Surrogate-model predictions

When F on O's site next to Lu on Sn's site in rutile SnO2 is calculated with estimated HSE06, the binding energy (positive if they attract) (between neutral defects) is 3.01 eV. When the nearest-neighbour pair of In at a site normally held by Ga and As on the Ga sublattice in zinc-blende GaAs is calculated with estimated HSE06, the energy released by the reaction As_Ga(0) + In_Ga(0) → As_Ga–In_Ga(0) is 0.08 eV. When the Na_i defect paired with the C_i defect at nearest-neighbour distance in silicon is calculated with ML-predicted HSE06, the binding energy (positive if they attract) (C_i(-1) + Na_i(+1) + e⁻ → C_i–Na_i(-1)) is 1.12 eV. We ran ML-predicted HSE06 on Ag on the Zr sublattice next to an empty Hf lattice site in HfZrO4 (Pc) (an ordered alloy) (remark: shallow levels aren't counted) and found that its transition level above valence band (0/-1) is 0.91 eV. When Mg on the In site beside Ba on the In site in bixbyite In2O3 is calculated with surrogate HSE06, the energy released by the reaction Ba_In(+1) + Mg_In(0) → Ba_In–Mg_In(+1) is 1.29 eV. We ran estimated r2SCAN on the +2 state of C interstitial in Cu2O (cuprite) and found that its long-range migration barrier is 0.93 eV. We ran estimated HSE06 on a complex of one Cu atom in an interstitial position and the Y-on-Ge substitution at nearest-neighbour separation in rutile GeO2 (P42/mnm) (remark: shallow levels aren't counted) and found that its position of the +2/+1 level above the VBM is 0.47 eV. When Zr on Mo's site next to interstitial C in 2H-MoS2 is calculated with estimated HSE06, the binding energy (positive if they attract) (between neutral defects) is 3.38 eV. When the Nb_Zr-Cr_i complex in monoclinic ZrO2 is calculated with ML-estimated HSE06, the charge-conserving binding energy for Nb_Zr(0) + Cr_i(+1) → Nb_Zr–Cr_i(+1) is 0.43 eV. We ran surrogate HSE06 on O on P's site next to W on In's site in zinc-blende InP (remark: shallow levels aren't counted) and found that its charge transition level (+2/+1) below the conduction band minimum is 0.6 eV. When the 1NN complex of substitutional Na on the Ga site with one S atom in place of a host N atom in wurtzite GaN is calculated with ML-predicted HSE06 (remark: shallow levels aren't counted), the ε(+1/0) above the valence band maximum is 0.38 eV. We ran estimated HSE06 on the nearest-neighbour pair of Na at an interstitial site and a vacancy on the Si sublattice in β-Si3N4 (P63/m) and found that its binding energy (positive if they attract) (between neutral defects) is 6.2 eV. When In on Zn's site next to Sc on Zn's site in wurtzite ZnO is calculated with ML-predicted HSE06, the binding energy of the neutral pair is -0.45 eV. When a Ga atom occupying a Se site next to the Zn vacancy in zinc-blende ZnSe is calculated with surrogate HSE06, the reaction energy gain for Ga_Se(+3) + v_Zn(0) → Ga_Se–v_Zn(+3) is 2.59 eV. We ran ML-predicted HSE06 on a single Ti atom replacing Al directly beside a single Cd atom replacing Al in α-Al2O3 (R-3c) and found that its charge-neutral pair binding energy is 3.72 eV. When Na on Al's site next to W on Al's site in wurtzite AlN is calculated with ML-predicted HSE06, the fixed-charge binding energy (q = 0) is 2.18 eV. When vacancy-mediated Sr_Ga (V_Ga partner) with charge +2 in GaSb (zinc-blende) is calculated with estimated r2SCAN, the rate-limiting migration barrier is 1.99 eV. We ran estimated HSE06 on a defect pair of silicon-site titanium and silicon-site vanadium in 4H-silicon carbide (remark: shallow levels aren't counted) and found that its charge-state transition level (+1/0) referenced to the VBM is 1.06 eV. When interstitial vanadium diffusion in bulk 2H-tungsten diselenide (q=0) is calculated with ML-predicted r²SCAN, the migration barrier is 1.32 eV. We ran ML-HSE06 on the Sc-on-Hf substitution in the first coordination shell of Be at an interstitial site in monoclinic HfO2 (P21/c) and found that its neutral binding energy is 3.86 eV. We ran estimated HSE06 on interstitial chromium paired with a nitrogen interstitial in zinc-blende ZnTe (remark: shallow levels aren't counted) and found that its transition level above valence band (+1/0) is 0.7 eV. We ran ML-HSE06 on a complex of W replacing a Ti atom and interstitial Li in anatase TiO2 (I41/amd) and found that its binding energy in the neutral charge state is 0.02 eV. We ran surrogate r2SCAN on mobile interstitial S [-2] in zinc-blende GaP and found that its kinetic barrier to long-range diffusion is 1.09 eV. When Ga on the La sublattice and N at an interstitial site side by side in hexagonal La2O3 is calculated with surrogate HSE06 (remark: shallow levels aren't counted), the -1/-3 ionization level above the VBM is 4.48 eV.